Surrogate-model predictions

formula  functional  remark  work of separation W_sep [J/m²]
tetragonal Ti5Se4 (100) deposited on tetragonal AlInAs2 (100) [zincblende (110)]  ML-r2SCAN+rVV10  this method failed a lab check: work of separation  0.45